Machine-learning estimates, not calculations

Task: estimate the surrogate r2SCAN+rVV10 result for Ta3B2(100) [P4/mbm] deposited on TbMg(110) [Pm-3m].
Answer: work of separation 2.9 J/m²

Q: What does surrogate r2SCAN+rVV10 give for Pt(001) on Ta-ended ε-Fe2N-type Ta2N(0001) (remark: this method has passed no lab check, and failed one on pairs that react)?
A: The work of separation is 7 J/m².